Estimates, from a fitted model

# ML-estimated band gap [eV]; ML-estimated highest Γ-point phonon frequency [THz]
Ge0.05Sn0.95O2 | 3.83 24.0
Cs2AgMoCl7 | 1.87 10.5
MoSe0.64Te1.36 | 1.10 9.72
Mg0.68Mn0.32SiN2 | 4.27 29.4
BaHfN1.9O0.1 | 2.14 22.9
TlHgBr2 | 2.70 4.90
Mg3Sn2Bi6Te12Se2 | 0.38 5.64
Pb0.97Mn0.03Te0.55Se0.35S0.1 | 0.32 2.08
CsSiBiO4 (P2_1/c) | 3.83 30.2
AlN0.91As0.09 | 4.82 22.7
Sn0.3Ge0.7Se | 1.00 6.53
Na2Pt0.88Ru0.12O3 | 1.24 18.2
Pd(BrO3)2 | 1.83 26.3
Ba0.9Sr0.1Te | 3.15 3.59
Na2Cu2SnSe4 | 1.35 7.31
CdSe0.85S0.15 | 1.75 8.08
Na5AlSe4 | 3.01 11.1
BaAu2HfO6 | 2.43 21.1
Ge2Sb2TeO4 | 1.48 19.1
Hf0.97Zr0.03S2 | 1.92 10.0
LiPrO2 (P2_1/c) | 4.85 17.0
GaCuBr4 | 3.47 7.93
Tl2Ag2SiS4 (Ibam) | 2.21 15.8
LiGaCuS2.9Se0.6 | 1.36 13.3
HfGeSe3 | 1.12 7.73
Tl1.98Cu0.02Hg3Te4 | 0.87 5.22
CdIn4Sb4S | 0.36 8.33
CaTe6SiPb9O27 | 3.36 26.0
MnCoSeO (Cmcm) | 1.58 15.6
Ag0.8Li0.2MgS2O8 | 2.21 38.1
GdPrO3 | 5.19 17.4
Cr0.93B0.07Cl3 | 2.22 14.7